Estimates, from a fitted model

Update: Hf₃Si (Pm3̄n) ML-estimated polycrystalline Young's modulus is 180 GPa.
Update: Ba₀.₂Mg₁.₈SiO₄ ML-estimated band gap is 7.00 electronvolts.
Update: Cd₂BaTe₄O₁₂ ML-estimated volume per atom is 15.9 Å³.
Update: CrIrRh ML-estimated polycrystalline Young's modulus is 380 GPa.
Update: OsP₀.₂Tl₀.₈S ML-estimated band gap is 1.02 electronvolts.
Update: CsCoI₀.₁₈Cl₂.₈₂ ML-estimated modulus of compression is 25.5 GPa.
Update: LuMn6Ge5I [P6/mmm] ML-estimated in-plane lattice constant is 5.084 Angstrom.
Update: Na₀.₄K₀.₆Ag₂PS₄ (I4̄2m) ML-estimated band gap is 2.86 electronvolts.